Q: What does ML-r2SCAN+U and HSE06 give for orthorhombic TlCrMo2O8 (space group Pnma)?
A: The infrared intensity IIR of the strongest IR-active phonon is 2670 km/mol.

Task: estimate the ML-DFT-r2SCAN result for monoclinic Ra3Al10GeO20 (space group C2/m).
Answer: infrared intensity IIR of the strongest IR-active phonon 2368 km/mol

Task: estimate the ML-r2SCAN+U and HSE06 result for monoclinic Co3CrO8 (space group Cc).
Answer: infrared intensity IIR of the strongest IR-active phonon 2379 km/mol

Task: estimate the ML-r2SCAN+rVV10 and r2SCAN result for Y3ScIn4Se12 (space group I-42m).
Answer: infrared intensity IIR of the strongest IR-active phonon 1201 km/mol

Q: What does ML-DFT-r2SCAN give for monoclinic K2ZrGe2O7 (space group C2/c)?
A: The infrared intensity IIR of the strongest IR-active phonon is 1769 km/mol.

Task: estimate the ML-r2SCAN+U and HSE06 result for orthorhombic K2NaLi6Fe4Ag3O12 (space group Cmme).
Answer: infrared intensity IIR of the strongest IR-active phonon 2574 km/mol

Task: estimate the ML-r2SCAN+rVV10 and r2SCAN result for triclinic PdTe6Cl2 (space group P-1).
Answer: infrared intensity IIR of the strongest IR-active phonon 455 km/mol

Task: estimate the ML-r2SCAN+rVV10 and r2SCAN result for orthorhombic BaCuAsS3 (space group Pbam).
Answer: infrared intensity IIR of the strongest IR-active phonon 382 km/mol

Task: estimate the ML-DFT-r2SCAN result for hexagonal WN2 (space group P6_3/mmc).
Answer: infrared intensity IIR of the strongest IR-active phonon 68 km/mol

Task: estimate the ML-r2SCAN+rVV10 and r2SCAN result for Mg15Be20Te21O14 (space group C2).
Answer: infrared intensity IIR of the strongest IR-active phonon 3282 km/mol

Q: What does ML-r2SCAN+rVV10 and r2SCAN give for monoclinic Ba2YAlSnS7 (space group Pm)?
A: The infrared intensity IIR of the strongest IR-active phonon is 660 km/mol.

Q: What does ML-r2SCAN+U and HSE06 give for orthorhombic Ti2TaO4 (space group Fdd2)?
A: The infrared intensity IIR of the strongest IR-active phonon is 1269 km/mol.

Task: estimate the ML-DFT-r2SCAN result for monoclinic ScNbCd3Ga2O10 (space group C2/m).
Answer: infrared intensity IIR of the strongest IR-active phonon 2740 km/mol

Q: What does ML-PBEsol+U give for rhombohedral HgSnF6 (space group R-3)?
A: The infrared intensity IIR of the strongest IR-active phonon is 726 km/mol.

Q: What does ML-r2SCAN+rVV10 and r2SCAN give for orthorhombic K2AgInP2 (space group Ibam)?
A: The infrared intensity IIR of the strongest IR-active phonon is 669 km/mol.

Task: estimate the ML-r2SCAN+rVV10 and r2SCAN result for SrAgGaS3 (space group P21/m).
Answer: infrared intensity IIR of the strongest IR-active phonon 418 km/mol

Task: estimate the ML-r2SCAN+rVV10 and r2SCAN result for orthorhombic CsYBaSe3 (space group Cmcm).
Answer: infrared intensity IIR of the strongest IR-active phonon 384 km/mol

Q: What does ML-r2SCAN+rVV10 and r2SCAN give for triclinic ZnGa2Te2Se2 (space group P1)?
A: The infrared intensity IIR of the strongest IR-active phonon is 239 km/mol.

Task: estimate the ML-DFT-r2SCAN result for monoclinic AlZnIn2Se2S3 (space group P2_1/m).
Answer: infrared intensity IIR of the strongest IR-active phonon 496 km/mol

Task: estimate the ML-r2SCAN+U and HSE06 result for hexagonal BaSrPt2O6 (space group P6_3/mmc).
Answer: infrared intensity IIR of the strongest IR-active phonon 2837 km/mol

Task: estimate the ML-r2SCAN+U and HSE06 result for CsCo2AgF6 (space group C2/m).
Answer: infrared intensity IIR of the strongest IR-active phonon 373 km/mol

Q: What does ML-r2SCAN+rVV10 and r2SCAN give for orthorhombic Li2CuVSe2S2 (space group Pmn2_1)?
A: The infrared intensity IIR of the strongest IR-active phonon is 470 km/mol.

Q: What does ML-DFT-r2SCAN give for BaCl2F8 (space group I-4)?
A: The infrared intensity IIR of the strongest IR-active phonon is 1439 km/mol.

Task: estimate the ML-r2SCAN+rVV10 and r2SCAN result for tetragonal Al2SiAs2Se2 (space group P-42m).
Answer: infrared intensity IIR of the strongest IR-active phonon 991 km/mol

Q: What does ML-DFT-r2SCAN give for hexagonal RbCdAs (space group P6_3/mmc)?
A: The infrared intensity IIR of the strongest IR-active phonon is 315 km/mol.

Task: estimate the ML-DFT-r2SCAN result for monoclinic KCeInAgS10 (space group C2/m).
Answer: infrared intensity IIR of the strongest IR-active phonon 391 km/mol

Task: estimate the ML-r2SCAN+U and HSE06 result for monoclinic Ac2Ti6O13 (space group C2/m).
Answer: infrared intensity IIR of the strongest IR-active phonon 3324 km/mol

Task: estimate the ML-r2SCAN+U and HSE06 result for monoclinic RbMn(SO4)2 (space group C2/m).
Answer: infrared intensity IIR of the strongest IR-active phonon 3515 km/mol

Q: What does ML-r2SCAN+rVV10 and r2SCAN give for orthorhombic Ba2MgAsP (space group Cmc2_1)?
A: The infrared intensity IIR of the strongest IR-active phonon is 419 km/mol.

Q: What does ML-r2SCAN+rVV10 and r2SCAN give for rhombohedral KTbS2 (space group R-3m)?
A: The infrared intensity IIR of the strongest IR-active phonon is 1129 km/mol.

Task: estimate the ML-DFT-r2SCAN result for triclinic BaLaNiNbO6 (space group P-1).
Answer: infrared intensity IIR of the strongest IR-active phonon 1257 km/mol

Q: What does ML-r2SCAN+rVV10 and r2SCAN give for rhombohedral Ho14Mg14V9Se43 (space group R3m)?
A: The infrared intensity IIR of the strongest IR-active phonon is 1203 km/mol.